Output of a DFT surrogate for known or invented materials (not first-principles results).

Ta$_{3}$WRh$_{4}$ in P-1, triclinic was studied in ML-r²SCAN, where its bulk modulus equals 268 GPa.

Within ML-r2SCAN+rVV10 with HSE06 band edges, tetragonal BaS$_{3}$ (001) with a tetragonal BaS$_{3}$ (100) overlayer is found to have a VBM of the film relative to the substrate of 0.3 eV.

Within ML-r2SCAN+rVV10 with HSE06 band edges, R-3c IrF3(01-12) on R-3m RbYS2(10-14) is found to have a VBM of IrF$_{3}$ relative to RbYS$_{2}$ of -0.1 eV.

Cmcm BaPd(010) on I-42d CuGaSe2(110) was studied in ML-r2SCAN+rVV10 with HSE06 band edges (remark: this method failed a lab check), where its n-type Schottky barrier height equals 0.3 eV.

F on Te's site in Be2Zn3Ge5Te10 in Pmc21 was studied in ML-HSE06 (remark: further charges may be stable), where its ε(+/0) − E$_{v}$ equals 0.6 eV.

Within ML-r2SCAN+rVV10, BaYCuTe$_{3}$ in P2$_{1}$, monoclinic (T/K = 300) is found to have a lattice thermal conductivity without isotope scattering of 1.2 W/mK.

Within ML-HSE06, Cd$_{2}$Ca$_{2}$TeSe$_{3}$ in C2, monoclinic is found to have a high-frequency dielectric constant ε$_{∞}$ of 4.8.

LaMgSiPS6 in P1 was studied in ML-r²SCAN, where its isotopically pure average lattice thermal conductivity at room temperature (r2SCAN, BTE) equals 1.5 W/mK.

Ir4AuSn in I-43m was studied in ML-r²SCAN, where its intraband plasma frequency equals 3.3 eV.

Within ML-r²SCAN, Al$_{2}$HfO$_{5}$ in Pnma, orthorhombic is found to have an isotopically pure average lattice thermal conductivity at room temperature (r2SCAN, BTE) of 8 W/mK.

Mn$_{2}$Nb$_{3}$CoSn in P3, trigonal was studied in ML-r²SCAN, where its r2SCAN plasma frequency equals 1.7 eV.

Ni vacancy diffusion in Ni$_{2}$IrGe in F-43m, cubic (path: the easiest) was studied in ML-r2SCAN on a learned potential's paths, where its migration barrier E$_{m}$ equals 1.0 eV.

Within ML-r2SCAN with hybrid band edges, an In$_{2}$AsP channel with a Sc$_{0.9}$Si$_{0.1}$O$_{1.55}$ dielectric (remark: a learned potential made the glass; this method failed a lab check) is found to have a conduction-band offset ΔE$_{c}$ (Sc$_{0.9}$Si$_{0.1}$O$_{1.55}$ relative to In$_{2}$AsP) of 3.2 eV.

a-Pb–W–As–Se (51 at.% Pb, 28 at.% W, 17 at.% As and 4 at.% Se) was studied in ML-r²SCAN (remark: a learned potential made the glass), where its static dielectric constant equals 24.

the junction between GaSb$_{0.8125}$As$_{0.1875}$ and AlAs, strained to InP (001) was studied in ML-HSE06 + SOC (remark: this method failed a lab check), where its CBM of AlAs relative to GaAs$_{0.1875}$Sb$_{0.8125}$ equals -0.1 eV.

Within ML-HSE06, Te$_{\mathrm{N}}$ in Li$_{8}$N$_{2}$Te in I4$_{1}$md, tetragonal (remark: further charges may be stable) is found to have an ε(+/0) − E$_{v}$ of 3.4 eV.